Surrogate-model predictions

According to ML-r²SCAN+rVV10, Cmcm SrSn(010) on I-42d ZnSiAs2(110) (remark: this method failed a lab check: work of separation) has an ideal work of separation of 0.9 J/m^2.
According to ML-r²SCAN+rVV10, Ti3InN(110) deposited on InAs(110) (remark: this method failed a lab check: work of separation) has an ideal work of separation of 2.6 J/m^2.
At the ML-r²SCAN+rVV10 level, tetragonal GeO2(110) deposited on NiCl2(0001) shows an ideal work of separation of 0.25 J/m^2.
According to ML-r²SCAN+rVV10, BaHBr(001) deposited on GaO2H(100) has an ideal work of separation of 0.58 J/m^2.
According to ML-r²SCAN+rVV10, K2S3(010) deposited on LuNbO4(010) has an ideal work of separation of 0.61 J/m^2.
At the ML-r²SCAN+rVV10 level, P63/mmc Os(0001) on P63/mmc CrSb(0001) shows an ideal work of separation of 3.27 J/m^2.
At the ML-r²SCAN+rVV10 level, Cr2AlC(0001) deposited on InGaO3(0001) (remark: this method failed a lab check: work of separation) shows an ideal work of separation of 2.59 J/m^2.
According to ML-r²SCAN+rVV10, Au(111) deposited on NdPt2(110) has an ideal work of separation of 2.6 J/m^2.
At the ML-r²SCAN+rVV10 level, TiTc(110) deposited on hexagonal BN(0001) (remark: this method failed a lab check: work of separation) shows an ideal work of separation of 1.25 J/m^2.
At the ML-r²SCAN+rVV10 level, MgSiN2(100) deposited on Ba2ZrS4(001) shows an ideal work of separation of 1.35 J/m^2.
At the ML-r²SCAN+rVV10 level, R-3m Bi(01-15) on Fd-3m LuRh2(111) shows an ideal work of separation of 1.96 J/m^2.
At the ML-r²SCAN+rVV10 level, Ba2ZrS4(001) deposited on CsPbF3(100) shows an ideal work of separation of 0.71 J/m^2.